ML-HSE06 + SOC predicts that Ga0.375In0.625Sb/In0.1875Ga0.8125As0.625P0.375, strained to GaAs (001) (remark: this method failed a lab check) has a conduction-band edge of In0.1875Ga0.8125As0.625P0.375 above that of In0.625Ga0.375Sb of 0.24 eV. ML-HSE06 + SOC predicts that Mg0.9375Cd0.0625S/Al0.25Ga0.75As0.5625Sb0.4375, strained to Hg0.5625Zn0.4375S0.5Se0.5 (110) (remark: this method failed a lab check) has a conduction-band edge of Al0.25Ga0.75As0.5625Sb0.4375 above that of Cd0.0625Mg0.9375S of -0.09 eV. ML-HSE06 + SOC predicts that Ga0.8125Al0.1875As/In0.75Al0.125Ga0.125P, strained to GaAs (110) (remark: this method failed a lab check) has a conduction-band edge of In0.75Al0.125Ga0.125P above that of Al0.1875Ga0.8125As of -0.04 eV. ML-HSE06 + SOC gives Ga0.625In0.375As/Mg0.9375Hg0.0625Se, strained to GaAs (110) (remark: this method failed a lab check) a conduction-band edge of Hg0.0625Mg0.9375Se above that of In0.375Ga0.625As of 0.47 eV. ML-HSE06 + SOC gives Si0.65625Ge0.3125Sn0.03125/Al0.4375Ga0.5625As0.9375Sb0.0625, strained to InP (001) (remark: this method failed a lab check) a conduction-band edge of Al0.4375Ga0.5625As0.9375Sb0.0625 above that of Si0.65625Ge0.3125Sn0.03125 of 0.59 eV. ML-HSE06 + SOC gives In0.5625Al0.25Ga0.1875As/AlAs on InP(001) (remark: this method failed a lab check) a conduction-band edge of AlAs above that of In0.5625Al0.25Ga0.1875As of 0.39 eV. ML-HSE06 + SOC predicts that In0.3125Ga0.6875As/AlAs0.4375Sb0.5625 on InP(001) (remark: this method failed a lab check) has a conduction-band edge of AlAs0.4375Sb0.5625 above that of In0.3125Ga0.6875As of 0.86 eV. ML-HSE06 + SOC gives MgTe0.625S0.375/In0.9375Al0.0625As0.375P0.625, strained to Zn0.375Cd0.625Te (001) (remark: this method failed a lab check) a conduction-band edge of In0.9375Al0.0625As0.375P0.625 above that of MgS0.375Te0.625 of -1.34 eV. ML-HSE06 + SOC predicts that AlSb/In0.1875Ga0.8125As0.5Sb0.5 on Al0.5Ga0.5Sb(001) (remark: this method failed a lab check) has a conduction-band edge of In0.1875Ga0.8125As0.5Sb0.5 above that of AlSb of -1.01 eV. ML-HSE06 + SOC gives In0.0625Ga0.9375N/In0.3125Al0.4375Ga0.25N on ZnO(0001) (remark: this method failed a lab check) a conduction-band edge of In0.3125Al0.4375Ga0.25N above that of In0.0625Ga0.9375N of -0.17 eV. ML-HSE06 + SOC predicts that GaAs0.3125Sb0.6875/InP on InAs(001) (remark: this method failed a lab check) has a conduction-band edge of InP above that of GaAs0.3125Sb0.6875 of -0.09 eV. ML-HSE06 + SOC predicts that GaAs/In0.0625Ga0.9375As0.625Sb0.375 on GaAs(001) (remark: this method failed a lab check) has a conduction-band edge of In0.0625Ga0.9375As0.625Sb0.375 above that of GaAs of 0.06 eV. ML-HSE06 + SOC predicts that Ga0.75Al0.25As/Ga0.3125Al0.6875As, strained to AlAs0.6875Sb0.3125 (001) (remark: this method failed a lab check) has a conduction-band edge of Al0.6875Ga0.3125As above that of Al0.25Ga0.75As of 0.24 eV. ML-HSE06 + SOC gives CdTe0.8125Se0.1875/Mg0.4375Cd0.5625Te, strained to CdTe (001) (remark: this method failed a lab check) a conduction-band edge of Cd0.5625Mg0.4375Te above that of CdSe0.1875Te0.8125 of 0.61 eV. ML-HSE06 + SOC predicts that Al0.1875In0.8125As/InAs, strained to GaAs (001) (remark: this method failed a lab check) has a conduction-band edge of InAs above that of In0.8125Al0.1875As of -0.28 eV. ML-HSE06 + SOC predicts that CdTe0.8125Se0.1875/Mg0.875Hg0.125Te, strained to Hg0.625Mg0.375Te (001) (remark: this method failed a lab check) has a conduction-band edge of Hg0.125Mg0.875Te above that of CdSe0.1875Te0.8125 of 0.81 eV. ML-HSE06 + SOC predicts that InP0.6875As0.3125/In0.125Al0.5Ga0.375Sb, strained to In0.1875Ga0.8125Sb (110) (remark: this method failed a lab check) has a conduction-band edge of In0.125Al0.5Ga0.375Sb above that of InAs0.3125P0.6875 of 1.22 eV. ML-HSE06 + SOC gives Ga0.75Al0.25Sb/In0.625Al0.375As0.5Sb0.5, strained to GaSb (001) (remark: this method failed a lab check) a conduction-band edge of In0.625Al0.375As0.5Sb0.5 above that of Al0.25Ga0.75Sb of -0.39 eV. ML-HSE06 + SOC predicts that GaAs0.5P0.25Sb0.25/In0.3125Al0.6875As0.75Sb0.25, strained to InAs (001) (remark: this method failed a lab check) has a conduction-band edge of In0.3125Al0.6875As0.75Sb0.25 above that of GaAs0.5P0.25Sb0.25 of 0.53 eV. ML-HSE06 + SOC gives In0.3125Ga0.6875As0.75Sb0.25/Mg0.875Zn0.125Se, strained to InP (001) (remark: this method failed a lab check) a conduction-band edge of Zn0.125Mg0.875Se above that of In0.3125Ga0.6875As0.75Sb0.25 of 0.80 eV. ML-HSE06 + SOC predicts that Al0.875Ga0.125As0.25P0.6875Sb0.0625/In0.5625Al0.375Ga0.0625P, strained to GaAs0.375P0.625 (001) (remark: this method failed a lab check) has a conduction-band edge of In0.5625Al0.375Ga0.0625P above that of Al0.875Ga0.125As0.25P0.6875Sb0.0625 of 0.20 eV. ML-HSE06 + SOC predicts that InAs/In0.375Al0.625As0.875Sb0.125, strained to GaSb (001) (remark: this method failed a lab check) has a conduction-band edge of In0.375Al0.625As0.875Sb0.125 above that of InAs of 0.75 eV. ML-HSE06 + SOC gives In0.3125Ga0.6875Sb0.75P0.25/Cd0.4375Mg0.5625S0.4375Se0.5625, strained to ZnSe (001) (remark: this method failed a lab check) a conduction-band edge of Cd0.4375Mg0.5625S0.4375Se0.5625 above that of In0.3125Ga0.6875Sb0.75P0.25 of -0.09 eV. ML-HSE06 + SOC gives AlP/AlP0.375As0.625, strained to GaAs (001) (remark: this method failed a lab check) a conduction-band edge of AlAs0.625P0.375 above that of AlP of 0.26 eV. ML-HSE06 + SOC predicts that InAs/Al0.75In0.25Sb, strained to InP (001) (remark: this method failed a lab check) has a conduction-band edge of In0.25Al0.75Sb above that of InAs of 1.02 eV. ML-HSE06 + SOC predicts that AlSb0.1875As0.8125/Al0.1875In0.8125As, strained to In0.4375Al0.5625P (001) (remark: this method failed a lab check) has a conduction-band edge of In0.8125Al0.1875As above that of AlAs0.8125Sb0.1875 of -0.37 eV. ML-HSE06 + SOC gives AlAs0.875Sb0.125/GaAs0.75Sb0.25 on GaAs(110) (remark: this method failed a lab check) a conduction-band edge of GaAs0.75Sb0.25 above that of AlAs0.875Sb0.125 of 0.09 eV. ML-HSE06 + SOC predicts that In0.5Ga0.5As0.9375Sb0.0625/Mg0.9375Cd0.0625Se, strained to Cd0.0625Mg0.9375Se (110) (remark: this method failed a lab check) has a conduction-band edge of Cd0.0625Mg0.9375Se above that of In0.5Ga0.5As0.9375Sb0.0625 of 1.01 eV. ML-HSE06 + SOC gives Si0.1875Ge0.8125/AlAs on In0.012Al0.988As(110) (remark: this method failed a lab check) a conduction-band edge of AlAs above that of Si0.1875Ge0.8125 of 0.07 eV. ML-HSE06 + SOC predicts that Ga0.75Al0.25N/Al0.875In0.125N, strained to In0.375Ga0.625N (0001) (remark: this method failed a lab check) has a conduction-band edge of In0.125Al0.875N above that of Al0.25Ga0.75N of 0.44 eV. ML-HSE06 + SOC gives GaP0.0625As0.9375/GaP0.875As0.125, strained to AlAs0.875Sb0.125 (001) (remark: this method failed a lab check) a conduction-band edge of GaAs0.125P0.875 above that of GaAs0.9375P0.0625 of 0.07 eV. ML-HSE06 + SOC gives In0.1875Ga0.8125As0.5Sb0.5/Al0.25In0.75As, strained to InP (001) (remark: this method failed a lab check) a conduction-band edge of In0.75Al0.25As above that of In0.1875Ga0.8125As0.5Sb0.5 of -0.21 eV.